Estimated by a model fitted to DFT

Q: What does ML-r2SCAN+rVV10 give for I4/mcm Mo5Si3(100) on I41/amd Zr9S2(001)?
A: The interface separation energy is 4.06 J/m2.

Task: estimate the ML-r2SCAN+rVV10 result for P63/mmc Ti(10-11) grown on R-3 Mo3Te4(01-12).
Answer: interface separation energy 2.12 J/m2

Q: What does ML-r2SCAN+rVV10 give for P63/mmc Tb(10-10) grown on P-6m2 NbN(10-10)?
A: The interface separation energy is 3.31 J/m2.

Task: estimate the ML-r2SCAN+rVV10 result for Im-3m W(100) grown on I-43d Cu15Si4(100).
Answer: interface separation energy 4.54 J/m2